Estimated by a model fitted to DFT

## m-ZrO2, In(Zr)-Se(O) associate
estimated HSE06 results
remark: shallow levels aren't counted
(3+/+) defect level above the top of the valence band: 1.16 eV